Estimates for ideal, clean interfaces

Crystal, Method, Remark, W_sep [J/m^2]
ZrGe2 (010) grown on NdPt2 (100), surrogate r²SCAN+rVV10, -, 3.56
SrHg (110) grown on CuRhO2 (10-14), surrogate r²SCAN+rVV10, this method failed a lab check: work of separation, 3.13
Fd-3m MgAl2O4(111) on R-3m Sr3V2O8(0001), surrogate r²SCAN+rVV10, -, 2.8
Ba2PCl (0001) grown on CaMg2N2 (0001), surrogate r²SCAN+rVV10, -, 0.27
Mo (110) grown on Mo3Ge (100), surrogate r²SCAN+rVV10, -, 4.6
ScAl3 (100) grown on LaRu2 (100), surrogate r²SCAN+rVV10, -, 3.58
Nb(110) on GeO2(0001) (quartz structure), surrogate r²SCAN+rVV10, this method failed a lab check: a work of adhesion's change between two substrates, 2.06
TbZn (110) grown on HfB2 (10-11), surrogate r²SCAN+rVV10, -, 2.86
Co (0001) on Mo2N (101), surrogate r²SCAN+rVV10, "this method has passed no lab check, and failed one on pairs that react", 3.63
P63/mcm Ti5Si3(10-10) on F-43m TiNiSn(110), surrogate r²SCAN+rVV10, this method failed a lab check: work of separation, 3.77
HfW2 (110) grown on CrSi2 (10-10), surrogate r²SCAN+rVV10, this method failed a lab check: work of separation, 5.7
Zr5Te6 (11-20) grown on K2PdCl4 (001), surrogate r²SCAN+rVV10, this method failed a lab check: work of separation, 1.13